A fitted model's guesses (not simulated directly)

Q: What does ML-r²SCAN give for the Al4 Ru3 Si2 Th2(151) surface in Cmmm, #65?
A: The surface energy γ is 1.66 J/m².

Q: What does ML-r²SCAN+rVV10 give for the O1 Sc1 Se1(110) surface in P2_1/c, #14?
A: The surface energy γ is 0.68 J/m².